Neural-network predictions.

* PbF2 in P41212: ML-r2SCAN energy of cohesion 3.96 eV/atom
* LaRuRhH2 in C2/c: ML-r2SCAN energy of cohesion 4.52 eV/atom